Calculated results with some random noise added

When the calcium-germanium pair (CaY–GeY) in cubic yttrium oxide is calculated with approximate DFT-HSE06, the binding energy (positive if they attract) (Ca_Y(-1) + Ge_Y(-1) → Ca_Y–Ge_Y(-2)) is -0.31 eV.
We ran approximate DFT-HSE06 on the vacancy-hydrogen pair (V_C–Hᵢ) in carbon (C) in Fd-3m, #227 (remark: v_C–H_i(-3) may not be converged) and found that its binding energy (positive if they attract) (v_C(-2) + H_i(-1) → v_C–H_i(-3)) is 4.77 eV.
When nitrogen substituting for oxygen (NO) in hafnon (hafnium silicate) is calculated with approximate DFT-HSE06, the transition level above valence band (+2/+1) is 0.65 eV.
We ran approximate DFT-r2SCAN on vacancy-mediated tin diffusion on the titanium sublattice in titanium nitride (TiN) and found that its migration barrier (in all three dimensions) is 4.04 eV.
We ran approximate DFT-HSE06 on the boron-hydrogen pair (B_N–Hᵢ) in hexagonal boron nitride and found that its transition level above valence band (+1/0) is 0.74 eV.
When Se on Si's site next to interstitial Cl in diamond cubic Si in Fd-3m is calculated with approximate DFT-HSE06, the binding energy (positive if they attract) (Se_Si(0) + Cl_i(+1) → Se_Si–Cl_i(+1)) is 1.24 eV.
When the boron-germanium pair (BC–GeSi) in 4H-silicon carbide in P6₃mc, #186 is calculated with approximate DFT-HSE06, the binding energy (positive if they attract) (Fermi level at mid-gap) is -0.17 eV.
We ran approximate DFT-HSE06 on Cl on Te's site next to In on Cd's site in zinc-blende CdTe in F-43m and found that its binding energy (positive if they attract) (between neutral defects) is 0.85 eV.
When the fluorine-nitrogen pair (FO–NO) in quartz-type germanium dioxide is calculated with approximate DFT-HSE06 (remark: F_O–N_O(0) has rearranged away from the named sites), the binding energy (positive if they attract) (between neutral defects) is 3.38 eV.
We ran approximate DFT-HSE06 on the zirconium-vacancy pair (ZrAl–VAl) in aluminum nitride (AlN) and found that its transition level above valence band (+1/0) is 0.81 eV.
We ran approximate DFT-r2SCAN on Al migration by the interstitial mechanism in InGaAs2 in P-4m2 (ordered zinc-blende, charge +3) and found that its migration barrier (within the (0 0 1) plane) is 1.09 eV.
We ran approximate DFT-HSE06 on the magnesium-tantalum pair (MgHf–TaHf) in polar orthorhombic hafnium oxide in Pca2₁, #29 (remark: some electrons of Mg_Hf–Ta_Hf(-5) may be the host's own; Mg_Hf–Ta_Hf(-5) may not be converged) and found that its transition level below conduction band (-2/-5) is 0.29 eV.
We ran approximate DFT-HSE06 on fluorine substituting for oxygen (FO) in magnesium oxide (MgO) (remark: at or just beyond a band edge in HSE06) and found that its transition level above valence band (+1/-1) is 6.4 eV.
When Co migration by the interstitial mechanism in SnO2 in P42/mnm (rutile, charge +3) is calculated with approximate DFT-HSE06 (remark: At the highest saddle the closed shell isn't the lowest electronic state; If the spin changes on the way, to 2 unpaired electrons, the barrier in r2SCAN could be as low as 1.11 eV; If the spin changes on the way, to 2 unpaired electrons, the barrier in HSE06 could be as low as 0.92 eV; If the spin changes on the way, to 4 unpaired electrons, the barrier in r2SCAN in the smaller cell could be as low as 1.18 eV), the migration barrier (along [0 0 1]) is 2.51 eV.
We ran approximate DFT-HSE06 on the vacancy-hydrogen pair (V_O–Hᵢ) in hexagonal lanthanum oxide in P-3m1, #164 (remark: the atom fills the vacancy) and found that its transition level above valence band (+3/+1) is 2.51 eV.
When the carbon-carbon pair (CO–CO) in corundum (alumina) is calculated with approximate DFT-HSE06 (remark: a level of C_O–C_O may be missing), the transition level above valence band (+2/+1) is 3.6 eV.
We ran approximate DFT-HSE06 on the beryllium-vacancy pair (BeGa–VGa) in gallium antimonide (GaSb) (remark: Be_Ga–v_Ga(-1) may not be converged) and found that its transition level above valence band (-1/-2) is 0.25 eV.
We ran approximate DFT-HSE06 on F on O's site next to a vacancy of Al in rhombohedral LaAlO3 in R-3c (remark: the host may rearrange around F_O–v_Al(+1)) and found that its transition level above valence band (+1/-2) is 1.3 eV.
When a vacancy of O next to interstitial H in bixbyite In2O3 in Ia-3 is calculated with approximate DFT-HSE06, the binding energy (positive if they attract) (v_O(+2) + H_i(+1) → v_O–H_i(+3)) is -0.57 eV.
When the phosphorus-sulfur pair (PGe–SGe) in germanium (Ge) is calculated with approximate DFT-HSE06 (remark: at or just beyond a band edge in HSE06), the transition level above valence band (+1/-1) is 1.1 eV.
We ran approximate DFT-r2SCAN on Cl migration by the interstitial mechanism in SrTiO3 in I4/mcm (tetragonal, charge +1) and found that its migration barrier (in all three dimensions) is 1.61 eV.
When Al on Ti's site next to a vacancy of O in anatase TiO2 in I41/amd is calculated with approximate DFT-HSE06, the binding energy (positive if they attract) (Fermi level at the conduction band's bottom) is 0.32 eV.
When Si on Ga's site next to a vacancy of N in wurtzite GaN in P63mc is calculated with approximate DFT-HSE06, the binding energy (positive if they attract) (between neutral defects) is -0.12 eV.
When Alᵢ diffusion in ordered zinc-blende GeSi (+1 charge state) is calculated with approximate DFT-r2SCAN (remark: At the highest saddle the closed shell isn't the lowest electronic state; If the spin changes on the way, to 2 unpaired electrons, the barrier in r2SCAN could be as low as 1.22 eV), the migration barrier (in all three dimensions) is 1.55 eV.
When N on O's site next to Na on Zn's site in wurtzite ZnO in P63mc is calculated with approximate DFT-HSE06, the transition level above valence band (+2/-1) is 0.61 eV.
We ran approximate DFT-r2SCAN on Cuᵢ diffusion in bixbyite scandium oxide (+2 charge state, unpaired electrons: 1) and found that its migration barrier (in all three dimensions) is 0.76 eV.
We ran approximate DFT-HSE06 on Sn on Si's site next to Sn on Si's site in α-quartz SiO2 in P3221 and found that its binding energy (positive if they attract) (Sn_Si(-1) + Sn_Si(0) → Sn_Si–Sn_Si(-1)) is 1.13 eV.
We ran approximate DFT-HSE06 on Sr on Hf's site next to Y on Hf's site in HfZrO4 in Pc (an ordered alloy) (remark: the host may rearrange around Sr_Hf–Y_Hf(+2); the host may rearrange around Sr_Hf–Y_Hf(+1)) and found that its transition level above valence band (+2/+1) is 0.51 eV.
When the carbon-lithium pair (C_As–Liᵢ) in gallium arsenide (GaAs) is calculated with approximate DFT-HSE06, the binding energy (positive if they attract) (Fermi level at the conduction band's bottom) is 0.51 eV.
We ran approximate DFT-HSE06 on the germanium-titanium pair (GeZr–TiZr) in m-zirconia and found that its transition level below conduction band (0/-2) is 1.34 eV.
We ran approximate DFT-r2SCAN on vacancy-mediated silver diffusion on the tantalum sublattice in WC-type tantalum nitride and found that its migration barrier (within the (0 0 1) plane) is 2.8 eV.
We ran approximate DFT-r2SCAN on Cᵢ diffusion in nickel (Ni) and found that its migration barrier (in all three dimensions) is 1.4 eV.